titanite (calcium titanium silicate) (C2/c, #15), P substitutional on Si, in the growth that favours it most
functional: ML-r2SCAN with HSE06 band edges
remark: further charges may be stable
midgap formation energy: -1.42 eV

melt-quenched amorphous Mo<sub>65</sub>N<sub>19</sub>Ti<sub>16</sub>
functional: ML-r2SCAN meta-GGA
remark: a learned potential made the glass
mass density: 8.57 g/cm³

ThMn12Pt6Rh3 (Fmm2), (100) surface
functional: ML-r2SCAN meta-GGA
electron work function: 4.19 eV

Sc<sub>12</sub>C<sub>5</sub>N(10-1) (C2/m, #12)
functional: ML-r2SCAN meta-GGA
electron work function: 3.23 eV

Mn<sub>3</sub>Al<sub>12</sub>Si<sub>2</sub>Os<sub>3</sub>Pd<sub>9</sub> (Cmm2, #35)
functional: ML-r2SCAN meta-GGA
predicted band gap: 0.00 eV

zirconium (Zr) (P6<sub>3</sub>/mmc, #194), single arsenic impurity atom
functional: ML-r2SCAN meta-GGA
impurity solution energy relative to its pure element: -1.45 eV

amorphous Co86P14 oxide
functional: ML-r2SCAN+rVV10
remark: a learned potential made the glass
Young's modulus E: 90 GPa

scheelite-type rubidium perrhenate
functional: ML-PBE0
static dielectric constant ε<sub>0</sub>: 4.94